Estimated by a model fitted to DFT

surrogate HSE06 gives interstitial Cu adjacent to a substitutional Al impurity at the Hf site in monoclinic HfO2 (remark: shallow levels aren't counted) a (-2/0) defect level above the top of the valence band of 5.15 eV.

ML-predicted HSE06 gives Bi on C's site next to P on Si's site in 3C-SiC (F-43m) (remark: shallow levels aren't counted) a (+1/+2) defect level above the top of the valence band of 1.34 eV.